These calculated values have been blurred a little, so none is exact

Formula  Symmetry  Case  Method  Remark  Result
α-quartz GeO2  No. 152  substitutional N on the O site  approximate DFT-HSE06  -  (+/0) CTL above the VBM 1.19 eV
c-BN  -  substitutional C on the B site next to H in an interstitial position  approximate DFT-HSE06  -  (2+/+) CTL above the VBM 1.35 eV
wurtzite GaN  -  substitutional Al on the Ga site next to a N interstitial  approximate DFT-HSE06  -  (3+/2+) CTL above the VBM -0.4 eV
monoclinic ordered Hf0.5Zr0.5O2  No. 7  substitutional W on the Hf site next to a vacancy on the Hf sublattice, long-range-ordered alloy  approximate DFT-HSE06  W_Hf–v_Hf(-4) may not be converged; W_Hf–v_Hf can rearrange into a lower defect; a level of W_Hf–v_Hf may be missing  (3-/4-) CTL above the VBM 4.22 eV
ferroelectric orthorhombic HfO2  -  vacancy on the O sublattice next to H in an interstitial position  approximate DFT-HSE06  -  association energy (energy released on pairing) for (V_O–H_i) (q = -3) formed from V_O (q = -2) + H_i (q = -1) 0.55 eV
beta-Si3N4  -  substitutional Ge on the Si site next to a vacancy on the Si sublattice  approximate DFT-HSE06  Ge_Si–v_Si can rearrange into a lower defect; v_Si can rearrange into a lower defect  association energy (energy released on pairing) for (Ge_Si–V_Si) (q = -2) formed from Ge_Si (q = 0) + V_Si (q = -2) 0.18 eV
monoclinic ZrO2  No. 14  substitutional Al on the Zr site next to substitutional Cl on the O site  approximate DFT-HSE06  -  (0/-) CTL above the VBM 4.78 eV
zircon-type HfSiO4  -  interstitial Zn diffusion, neutral charge state  approximate DFT-HSE06  -  migration energy (E_m) parallel to [0 0 1] 0.81 eV